These calculated values have been blurred a little, so none is exact

HfZrO4, diffusing Fe interstitials carrying total charge +3, ordered ferroelectric, unpaired electrons: 1
functional: approximate r2SCAN
remark: If the spin changes on the way, to 3 unpaired electrons, the barrier in r2SCAN in the smaller cell could be as low as 2.37 eV; If the spin changes on the way, to 5 unpaired electrons, the barrier in r2SCAN could be as low as 2.23 eV; If the spin changes on the way, to 5 unpaired electrons, the barrier in HSE06 could be as low as 2.06 eV
migration enthalpy (along [1 0 0]): 2.95 eV

Ni (Fm-3m), Sn hopping via vacancies, fcc, on Ni's site, paired with a vacancy of Ni
functional: approximate r2SCAN
migration energy (in all three dimensions): 1.34 eV

YF3 (Pnma), Ti interstitial carrying total charge +2, orthorhombic, unpaired electrons: 2
functional: approximate r2SCAN
migration barrier (along [0 1 0]): 1.14 eV

SiC (P63mc), F migration by the interstitial mechanism, 4H, charge +1
functional: approximate HSE06
migration barrier (within the (0 0 1) plane): 2.47 eV